Cs₂NaGe₃As in P6₃/m, hexagonal was studied in ML-r2SCAN, where its distance to the next valence band equals 0.008 eV. C₁₃H₁₄ClN₅ in P-1, triclinic was studied in ML-r2SCAN+rVV10, where its distance to the next valence band equals 0.037 eV. Cs₃NdO₃ in C2/m, monoclinic was studied in ML-r2SCAN+rVV10, where its distance to the next valence band equals 0.021 eV. Within ML-r2SCAN+rVV10, Hf₂Te₉ in P-1, triclinic is found to have a distance to the next valence band of 0.015 eV.